Task: estimate the ML-r2SCAN result for Au1 Co1 Ge1 (space group Fddd).
Answer: maximum spin moment within an atomic sphere 0.98 Bohr magnetons